## ZrCu<sub>3</sub>Ge<sub>2</sub>Ru<sub>3</sub> (Pmmn)
ML-DFT-r2SCAN results
Im ε<sub>inter</sub> at ħω = 1.5 eV: 29.6

## SrPd<sub>2</sub>SnSb (P4/nmm)
ML-DFT-r2SCAN results
Im ε<sub>inter</sub> at ħω = 1.5 eV: 15.5

## BaMnSn<sub>3</sub> (P2<sub>1</sub>/m)
ML-DFT-r2SCAN results
Im ε<sub>inter</sub> at ħω = 1.5 eV: 27.0

## NiPd<sub>2</sub>Al<sub>3</sub> (P6/mmm)
ML-DFT-r2SCAN results
Im ε<sub>inter</sub> at ħω = 1.5 eV: 6.3